Surrogate-model predictions

polar orthorhombic HfO2 (Pca21), Sc atom occupying a Hf site paired with Se replacing an O atom / ML-estimated HSE06 (remark: shallow levels aren't counted) / ε(+3/+1) − E_V: 1.34 eV
SiC (P63mc), diffusing Ba interstitials [+2], 4H / estimated r2SCAN / migration barrier: 2.33 eV